These calculated values have been blurred a little, so none is exact

Crystal & Symmetry & Case & Method & Result \\
\hline
alpha-Al$_{2}$O$_{3}$ & - & nearest-neighbor $\mathrm{N_{O}}$–$\mathrm{Zr_{Al}}$ pair & approximate hybrid DFT (HSE06) & complex binding energy for $\mathrm{N_{O}}$ (q = -1) + $\mathrm{Zr_{Al}}$ (q = +1) -> ($\mathrm{N_{O}}$–$\mathrm{Zr_{Al}}$) (q = 0) (positive means attraction) 0.88 eV \\
AlN & - & nearest-neighbor $\mathrm{C_{N}}$–$\mathrm{Ti_{Al}}$ pair & approximate hybrid DFT (HSE06) & complex binding energy for neutral defects (positive means attraction) 2.77 eV \\
cubic BAs & F-43m, No. 216 & nearest-neighbor $\mathrm{Si_{B}}$–$\mathrm{V_{B}}$ pair & approximate hybrid DFT (HSE06) & (+1/0) donor level above the valence band -0.65 eV \\
HfZrO$_{4}$ & Pc, No. 7 & nearest-neighbor $\mathrm{V_{O}}$–$\mathrm{V_{O}}$ pair, ordered alloy & approximate hybrid DFT (HSE06) & complex binding energy for $\mathrm{V_{O}}$ (q = -1) + $\mathrm{V_{O}}$ (q = -1) -> ($\mathrm{V_{O}}$–$\mathrm{V_{O}}$) (q = -2) (positive means attraction) 0.29 eV \\
low quartz (SiO$_{2}$) & - & nearest-neighbor $\mathrm{C_{O}}$–$\mathrm{C_{Si}}$ pair & approximate hybrid DFT (HSE06) & complex binding energy for neutral defects (positive means attraction) 2.51 eV \\
monoclinic HfO2 & P21/c & C on O's site next to Sr on Hf's site & approximate hybrid DFT (HSE06) & complex binding energy for $\mathrm{C_{O}}$ (q = -1) + $\mathrm{Sr_{Hf}}$ (q = -2) -> ($\mathrm{C_{O}}$–$\mathrm{Sr_{Hf}}$) (q = -3) (positive means attraction) -0.11 eV \\
hexagonal La$_{2}$O$_{3}$ & P-3m1, No. 164 & nearest-neighbor $\mathrm{Zr_{La}}$–$\mathrm{O_{i}}$ pair & approximate hybrid DFT (HSE06) & complex binding energy for $\mathrm{Zr_{La}}$ (q = +1) + $\mathrm{O_{i}}$ (q = +1) -> ($\mathrm{Zr_{La}}$–$\mathrm{O_{i}}$) (q = +2) (positive means attraction) 0.59 eV \\
cubic Y$_{2}$O$_{3}$ & Ia-3, No. 206 & point defect $\mathrm{F_{O}}$ & approximate hybrid DFT (HSE06) & (+1/-1) transition level above the valence band 5.37 eV \\